Formula	Symmetry	System	Theory	Remark	Result
CuCdGaS3	Cm, no. 8	In incorporated on the Cd sublattice	ML-hybrid DFT (HSE06)	further charges may be stable	transition level above valence band (+1/0) 1.38 eV
Au2S (gold(I) sulfide)	Pn-3m, no. 224	-	ML-r2SCAN+rVV10	-	mean electron mass 0.36 m_e
Zn3BeO4	R3m, no. 160	-	ML-B3LYP	-	static permittivity 8.5
SiHgSbAs	P21, no. 4	-	ML-HSEsol	without LO-TO splitting	top optical phonon 411 cm-1